Calculated results with some random noise added

- monoclinic HfO₂ (P2₁/c), defect pair of an interstitial hydrogen atom and a vacancy on the hafnium sublattice (Hᵢ–V_Hf): approximate HSE06 (remark: the host may rearrange around v_Hf–H_i(0); the host may rearrange around v_Hf(-1)) complex binding energy for V_Hf′ + Hᵢ• → (V_Hf–Hᵢ)× (energy released on pairing) 1.76 eV
- Si, defect pair of substitutional antimony and substitutional antimony (SbSi–SbSi): approximate HSE06 complex binding energy for neutral pair from neutral constituents (energy released on pairing) 0.25 eV
- monoclinic ZnGaInO₄ (P2/m), defect pair of a vacancy on the zinc sublattice and a nitrogen substitutional on oxygen (VZn–NO), chemically ordered alloy: approximate HSE06 (remark: the host may rearrange around N_O–v_Zn(0); N_O–v_Zn can rearrange into a lower defect; the host may rearrange around v_Zn(0)) complex binding energy for neutral pair from neutral constituents (energy released on pairing) 2.26 eV
- bixbyite In₂O₃ (Ia-3), defect pair of a zirconium substitutional on indium and a tungsten substitutional on indium (ZrIn–WIn): approximate HSE06 complex binding energy for EF at the CBM (energy released on pairing) -0.36 eV
- 4H-SiC, defect pair of a carbon antisite on the silicon site and a carbon antisite on the silicon site (CSi–CSi): approximate HSE06 complex binding energy for neutral pair from neutral constituents (energy released on pairing) 0.28 eV
- hexagonal La₂O₃, defect pair of a vacancy on the lanthanum sublattice and a zirconium substitutional on lanthanum (VLa–ZrLa): approximate HSE06 (remark: the host may rearrange around Zr_La–v_La(+1); the host may rearrange around v_La(0)) complex binding energy for Zr_La• + V_La× → (Zr_La–V_La)• (energy released on pairing) 0.45 eV
- AlN, defect pair of an yttrium substitutional on aluminum and a calcium substitutional on aluminum (YAl–CaAl): approximate HSE06 complex binding energy for neutral pair from neutral constituents (energy released on pairing) -0.35 eV
- low quartz (SiO₂), defect pair of a gallium substitutional on silicon and a gallium substitutional on silicon (GaSi–GaSi): approximate HSE06 complex binding energy for neutral pair from neutral constituents (energy released on pairing) 0.78 eV
- monoclinic ZrHfO₄ (Pc), defect pair of a strontium substitutional on hafnium and a lanthanum substitutional on zirconium (SrHf–LaZr), chemically ordered alloy: approximate HSE06 complex binding energy for La_Zr′ + Sr_Hf× → (La_Zr–Sr_Hf)′ (energy released on pairing) 0.13 eV
- GaP, defect pair of an interstitial hydrogen atom and a tellurium substitutional on phosphorus (Hᵢ–Te_P): approximate HSE06 (remark: Te_P–H_i(+2) is lower with its parts further apart) complex binding energy for EF at the VBM (energy released on pairing) -0.48 eV
- GaAs, defect pair of a sulfur substitutional on arsenic and a gallium antisite on the arsenic site (SAs–GaAs): approximate HSE06 complex binding energy for Ga_As× + S_As• → (Ga_As–S_As)• (energy released on pairing) -0.06 eV
- monoclinic ZrO₂, defect pair of a titanium substitutional on zirconium and a magnesium substitutional on zirconium (TiZr–MgZr): approximate HSE06 (remark: the host may rearrange around Mg_Zr–Ti_Zr(+1); the host may rearrange around Mg_Zr(+1)) complex binding energy for Mg_Zr• + Ti_Zr× → (Mg_Zr–Ti_Zr)• (energy released on pairing) -0.37 eV
- α-Al₂O₃ (R-3c), defect pair of a zinc substitutional on aluminum and a zinc substitutional on aluminum (ZnAl–ZnAl): approximate HSE06 complex binding energy for Zn_Al× + Zn_Al× → (Zn_Al–Zn_Al)× (energy released on pairing) 0.04 eV
- β-Ga₂O₃ (C2/m), defect pair of an interstitial hydrogen atom and a carbon substitutional on oxygen (Hᵢ–C_O): approximate HSE06 (remark: C_O–H_i(+5) may not be converged; the host may rearrange around C_O–H_i(+5)) complex binding energy for C_O•••• + Hᵢ• → (C_O–Hᵢ)••••• (energy released on pairing) -1.54 eV
- h-BN (P63/mmc), Al on B's site next to C on B's site: approximate HSE06 complex binding energy for Al_B′ + C_B× → (Al_B–C_B)′ (energy released on pairing) 0.59 eV
- cubic Y₂O₃, defect pair of a fluorine substitutional on oxygen and a calcium substitutional on yttrium (FO–CaY): approximate HSE06 (remark: a level of Ca_Y–F_O(-1) may be missing) complex binding energy for Ca_Y′ + F_O× → (Ca_Y–F_O)′ (energy released on pairing) 0.21 eV
- diamond-cubic Ge (Fd-3m), Sb on Ge's site next to a vacancy of Ge: approximate HSE06 complex binding energy for EF at midgap (energy released on pairing) 0.98 eV
- GaN, defect pair of a manganese substitutional on gallium and a cadmium substitutional on gallium (MnGa–CdGa): approximate HSE06 complex binding energy for Cd_Ga× + Mn_Ga• → (Cd_Ga–Mn_Ga)• (energy released on pairing) 1.37 eV